Surrogate-model predictions

{"formula": "cubic SrCl₂(110) deposited on cubic GaSb(110)", "xc": "ML-r2SCAN+rVV10", "work of separation [J/m²]": 0.3}
{"formula": "tetragonal WSi₂(110) deposited on cubic YMg(110)", "xc": "ML-r2SCAN+rVV10", "work of separation [J/m²]": 3}
{"formula": "cubic MgS(100) deposited on orthorhombic Sb₂Se₃(101)", "xc": "ML-r2SCAN+rVV10", "work of separation [J/m²]": 0.2}
{"formula": "I4/mcm SrS2(112) on I-42m Cu2ZnSiTe4(110)", "xc": "ML-r2SCAN+rVV10", "work of separation [J/m²]": 0.9}
{"formula": "FeB-type ZrGe(001) deposited on TiSi₂(021) (Cmcm)", "xc": "ML-r2SCAN+rVV10", "work of separation [J/m²]": 2.3}
{"formula": "cubic Cs₂PtCl₆(100) deposited on β-TeO₃(011̄2)", "xc": "ML-r2SCAN+rVV10", "work of separation [J/m²]": 0.4}
{"formula": "Cu3Au-type NbIr₃(110) deposited on orthorhombic GeSe(100)", "xc": "ML-r2SCAN+rVV10", "remark": "this method failed a lab check: work of separation", "work of separation [J/m²]": 2.9}
{"formula": "Ni(001)/orthorhombic perovskite-type YAlO₃(010) stack", "xc": "ML-r2SCAN+rVV10", "remark": "this method failed a lab check: a work of adhesion's change between two substrates", "work of separation [J/m²]": 2.3}